# Estimates from a network trained on simulations for real and hypothetical materials (not first-principles results)

[ML-r²SCAN] V3Si on top of CdTe(110): interface energy per unit area = 1.30 J/m²